tetragonal K4EuCl5 in I4; ML-r²SCAN+rVV10 shifted to the HSE06 gap; 589 nm birefringence: 0.0081
monoclinic K4InRe2PtF19 in P2_1; ML-r²SCAN shifted to the HSE06 gap; 589 nm birefringence: 0.031
hexagonal Pu4ZrTi7O24 in P6_3/mmc; ML-r²SCAN shifted to the HSE06 gap; 589 nm birefringence: 0.083
hexagonal K3CdZn2F9 in P6_3mc; ML-r²SCAN shifted to the HSE06 gap with spin–orbit coupling; 589 nm birefringence: 0.0022
triclinic Ge30H36N2O2 in P-1; ML-r²SCAN+rVV10 shifted to the HSE06 gap; 589 nm birefringence: 0.42
triclinic C11H9F3RuS in P-1; ML-r²SCAN+rVV10 shifted to the HSE06 gap; 589 nm birefringence: 0.235
orthorhombic RbInPaF5 in Fdd2; ML-r²SCAN+U shifted to the HSE06 gap; 589 nm birefringence: 0.35
monoclinic SrB2Te4 in Cc; ML-r²SCAN shifted to the HSE06 gap; 589 nm birefringence: 0.43
triclinic ZrO(CrO4) in P-1; ML-r²SCAN+U shifted to the HSE06 gap; 589 nm birefringence: 0.147
orthorhombic AgIrOS in Pbcm; ML-r²SCAN shifted to the HSE06 gap; 589 nm birefringence: 0.57
monoclinic SrAg3GaSe4 in P2_1; ML-r²SCAN+rVV10 shifted to the HSE06 gap; 589 nm birefringence: 0.205
trigonal NaV2AsO8 in P-3m1; ML-r²SCAN shifted to the HSE06 gap; 589 nm birefringence: 0.085
monoclinic Rb2MnUSe4 in P2/m; ML-r²SCAN shifted to the HSE06 gap; 589 nm birefringence: 0.51
rhombohedral ErI3 (erbium(III) iodide) in R-3; ML-r²SCAN+rVV10 shifted to the HSE06 gap; 589 nm birefringence: 0.034
rhombohedral InPtS3 in R-3; ML-r²SCAN+rVV10 shifted to the HSE06 gap; 589 nm birefringence: 0.50
rhombohedral Li3Y3ZrO8 in R-3m; ML-r²SCAN shifted to the HSE06 gap; 589 nm birefringence: 0.088
Tm(OH)2Br in P21/m; ML-r²SCAN+rVV10 shifted to the HSE06 gap; 589 nm birefringence: 0.085
triclinic C12H24FeN6O8 in P-1; ML-r²SCAN+rVV10 shifted to the HSE06 gap; 589 nm birefringence: 0.34
Cd(SeH)Br in P63mc; ML-r²SCAN+rVV10 shifted to the HSE06 gap; 589 nm birefringence: 0.058
tetragonal TlMn2Al2Cl11 in I4/mmm; ML-r²SCAN shifted to the HSE06 gap with spin–orbit coupling; 589 nm birefringence: 0.0079
tetragonal PdCoSbO6 in P4_2nm; ML-r²SCAN+U shifted to the HSE06 gap; 589 nm birefringence: 0.241
Cs3KNa2Bi2 in P3m1; ML-r²SCAN+rVV10 shifted to the HSE06 gap; 589 nm birefringence: 0.29
tetragonal Ag2K3TlBr6 in I4_1/acd; ML-r²SCAN shifted to the HSE06 gap with spin–orbit coupling; 589 nm birefringence: 0.028
triclinic Cs6InAs3 in P-1; ML-r²SCAN shifted to the HSE06 gap; 589 nm birefringence: 0.64
K3Ba2AmO6 in C2/m; ML-r²SCAN shifted to the HSE06 gap; 589 nm birefringence: 0.096
Nb2AuIrGe2 in Pm; ML-r²SCAN shifted to the HSE06 gap; 589 nm birefringence: 0.104
monoclinic CaYAuTe3 in P2_1/m; ML-r²SCAN+rVV10 shifted to the HSE06 gap; 589 nm birefringence: 0.32
orthorhombic Mn3CrO4 in Cmmm; ML-r²SCAN+U shifted to the HSE06 gap; 589 nm birefringence: 0.059
ZnScAlTeSe3 in P1; ML-r²SCAN+rVV10 shifted to the HSE06 gap; 589 nm birefringence: 0.145
RbInO2N4 in C2/c; ML-r²SCAN shifted to the HSE06 gap; 589 nm birefringence: 0.28
SrIn2P2 in P2/m; ML-r²SCAN+rVV10 shifted to the HSE06 gap; 589 nm birefringence: 0.25
Bi4In2S9 in P-3c1; ML-r²SCAN+rVV10 shifted to the HSE06 gap; 589 nm birefringence: 0.095